{"compound": "GaMgSbS", "space_group": "R3m", "method": "ML-r²SCAN+rVV10", "theoretical minimum κ_L [W/(m·K)]": 0.636}
{"compound": "CoFe4Ce", "space_group": "P-6m2", "method": "ML-r2SCAN meta-GGA", "optical reflectivity R at 550 nm [%]": 57.5}
{"compound": "AlMnLa3S7", "space_group": "P6_3", "system": "calculated at 300 K", "method": "ML-r2SCAN meta-GGA", "median mean free path of heat-carrying phonons [nm]": 49}
{"compound": "BiB3O6", "space_group": "P2_1/c", "system": "Pb_Bi, in the growth environment that most promotes this defect", "method": "ML-r²SCAN with HSE06 band edges", "remark": "further charges may be stable", "formation energy at the VBM for charge state -1 [eV]": 2.63}
{"compound": "Al3Zn4AuMg2", "space_group": "P-4m2", "method": "ML-r2SCAN meta-GGA", "−ε_1/ε_2 at 633 nm": 0.38}
{"compound": "MoSbS4", "space_group": "P-1", "system": "Br_S, in the growth environment that most promotes this defect", "method": "ML-r²SCAN+rVV10 with HSE06 band edges", "remark": "further charges may be stable", "formation energy at the VBM for charge state 0 [eV]": 1.37}
{"compound": "Ru19Ho5P12", "space_group": "P-62m", "method": "ML-r2SCAN meta-GGA", "imaginary part of the interband dielectric function at 0.75 eV": 35.2}
{"compound": "CrCoRbF6", "space_group": "C2/m", "system": "(1 1 0) slab", "method": "ML-r²SCAN+U+rVV10", "predicted surface band gap [eV]": 2.35}
{"compound": "SnNiCoHf", "space_group": "I4/m", "method": "ML-r2SCAN meta-GGA", "imaginary relative permittivity (2nk) at 633 nm": 17.5}
{"compound": "In3PtRhPu3Ge", "space_group": "P-6", "method": "ML-r2SCAN meta-GGA", "electrical resistivity times electron mean free path (ρ·λ) for transport along the best axis [×10⁻¹⁶ Ω m²]": 26.1}
{"compound": "TiLuGe", "space_group": "Pnma", "method": "ML-r2SCAN meta-GGA", "mean interband ε″ (800–2500 nm)": 23.5}
{"compound": "LiK2SbO4", "space_group": "Cmc2_1", "system": "calculated at 300 K", "method": "ML-r2SCAN meta-GGA", "median heat-carrier speed [km/s]": 2.11}